None of the values below was calculated or measured; each is a machine-learned estimate of what the named method would yield. Some random noise has been added.

Our ML-predicted DFT (r2SCAN) estimate of the segregation energy (energy change on moving the dopant from inside the semiconductor to its most stable interface site) for one Sn atom in place of a host Si atom at an interface site in the ZrW$_{2}$ (relaxed from COD 1540828)/Si(110) stack (remark: an idealized interface) is -0.8 eV.
For an extra Cu atom between lattice sites at the interface of Os (hcp) on Si(001) (remark: an idealized interface), the minimum segregation energy (interface minus semiconductor interior, at the most favourable site) expected from ML-predicted DFT (r2SCAN) is about -1.5 eV.
[ML-predicted DFT (r2SCAN)] The best-site segregation energy for the Mg-on-Si substitution at the interface of Y (hcp) on Si(110) (remark: an idealized interface) is -1.9 eV.
The entry for Ru at an interstitial site located at the Ge(001)/TaCr$_{2}$ boundary (remark: an idealized interface) records the ML-predicted DFT (r2SCAN) interfacial dopant segregation energy as about -2.8 eV.
Density functional theory with ML-predicted DFT (r2SCAN) puts the best-site segregation energy for As on a host lattice site at the interface that Si(001) forms with LaGa$_{2}$ (relaxed from COD 8101139) (remark: an idealized interface) at -1.2 eV.
For one Zn atom in place of a host Si atom at the Si(111) face beneath a layer of Nb$_{3}$Ge (remark: an idealized interface), ML-predicted DFT (r2SCAN) gives the bulk-to-interface transfer energy (dopant energy at the best interface site minus that in the semiconductor) as -1.76 eV.
